Compound	Space group	System	Theory	Remark	Result
Na2SrAl4Si4	I4/mmm	(001) surface	ML-r2SCAN	-	vacuum work function 2.18 eV
Mo(110)/ML SnS2 contact	-	-	ML-r2SCAN+rVV10	-	work of separation without relaxation 7.72 J m-2
amorphous Zn41Sn23In22Al14 oxide	-	-	ML-r2SCAN+rVV10	a learned potential made the glass	volumetric mass density 5.91 g/cm³
gadolinium tantalate (GdTaO4)	Cmc2_1, orthorhombic	(110) slab, from the bulk band edges	ML-HSE06	-	ionization potential 7.04 eV
cesium calcium arsenide (CsCaAs)	P4/nmm, tetragonal	-	ML-r2SCAN+D4	-	formation energy per atom -1.09 eV atom⁻¹
amorphous In74Si12P10Zn4 oxide	-	-	ML-r2SCAN+rVV10	a learned potential made the glass	formation energy E_f -2.04 eV atom⁻¹
Ag2W2O7	P-1	Nb on W's site	ML-HSE06	further charges may be stable	(0/−) level relative to the valence band maximum 0.49 eV
Ca3Ge3Pb2O11	I-4	-	ML-HSE06 with spin-orbit coupling where it matters, over all directions	-	me* 1.04 m_e
ZrTi4Sn3O16	Pc	-	ML-HSE06	-	ε_inf 4.79
Bi2O7Si2	C2/m, monoclinic	Al_Si, growth conditions most conducive to defect formation	ML-r2SCAN with HSE06 band edges	further charges may be stable	defect formation energy with EF halfway between the VBM and CBM -0.17 eV
AsCa5Ga10Pd3Sr2	I-4m2, tetragonal	-	ML-r2SCAN	-	Drude plasma frequency 2.78 eV
AsGeNaO5	C2/c, monoclinic	(001) slab, from the bulk band edges	ML-HSE06	-	ionization potential 8.53 eV
monolayer MoSSe (S side down) on Au(110)	-	-	ML-r2SCAN+rVV10 with HSE06 band edges	this method failed a lab check	n-SBH 0.38 eV
Ni(001) on TiC(001) (rock salt structure)	-	-	ML-r2SCAN+rVV10	this method failed a lab check	interface separation energy 3.61 J m-2
La30O2S40Se3	R-3, rhombohedral	-	ML-r2SCAN	without LO-TO splitting	ω_max(Γ) 350 cm-1
IrO2(110)/ML α-In2Se3 (octahedral In down) contact	-	-	ML-r2SCAN+rVV10 with HSE06 band edges	this method failed a lab check	n-SBH 0.13 eV